According to an ML model of an optimally tuned hybrid with spin-orbit coupling, rubidium copper gold oxide (Rb₂CuAuO₄) (P1, triclinic) has a predicted energy gap of 3.61 eV.
According to ML-DFT-HSE06, Cs3Hg3Te4Pt2 (R-3c) has a predicted energy gap of 0.13 eV.
According to ML-DFT-HSE06, lanthanum yttrium zinc telluride (La₃Y₃ZnTe₅) (Pmm2, orthorhombic) has a predicted energy gap of 0.00 eV.
According to ML-DD-r2SCANH with spin-orbit coupling, NaAl5Zn4Se12 (I-42d) has a predicted energy gap of 3.61 eV.
According to ML-DFT-HSE06, Hf4ZnN2 (R-3m) has a predicted energy gap of 0.00 eV.
At the ML-DFT-HSE06 level, PrNbTe₃W (P2/c, monoclinic) (remark: 4f levels left out) shows a predicted energy gap of 0.00 eV.
At the ML-HSE06 with spin-orbit coupling level, beryllium sulfide (BeS) (F-43m, cubic) shows a predicted energy gap of 4.01 eV.
At the ML-DFT-HSE06 level, Ge2H6ClCuSe (P21/c) shows a predicted energy gap of 3.64 eV.
At the ML-DFT-HSE06 level, Cs3Sb(PO4)2 (Cmce) shows a predicted energy gap of 5.18 eV.
At the ML-DFT-HSE06 level, Ba12Al14O33 (P1) shows a predicted energy gap of 4.12 eV.
According to ML-DFT-HSE06, intermetallic FrRb₄Au₅ (P4/mmm, tetragonal) has a predicted energy gap of 0.75 eV.
At the ML-DFT-HSE06 level, Co(O₄H₆N₈)(N₃)₂ (P-1, triclinic) shows a predicted energy gap of 3.75 eV.
At the ML-DFT-HSE06 level, uranium oxide (U₂O₅) (C2/c, monoclinic) shows a predicted energy gap of 3.19 eV.
At the ML-DFT-HSE06 level, Cu₂GeO₄ (I4₁/a, tetragonal) shows a predicted energy gap of 3.45 eV.
According to ML-HSEsol, Ti₃CuBr₆F₂ (R3, rhombohedral) has a predicted energy gap of 1.95 eV.
At the ML-DFT-HSE06 level, ThZr₂Te₂S₄I₆ (Pm, monoclinic) shows a predicted energy gap of 1.83 eV.